# Estimates from a network trained on simulations for possibly hypothetical materials (not first-principles results)

ordered K0.25Rb0.75Mg4Sb2.25As0.75 in #81 was studied in ML-r²SCAN+rVV10, where its electron effective mass along [001] equals 0.51 m₀. Lu4Zr3O12 in P-1 was studied in ML-r²SCAN+rVV10, where its electron effective mass along [001] equals 3.3 m₀.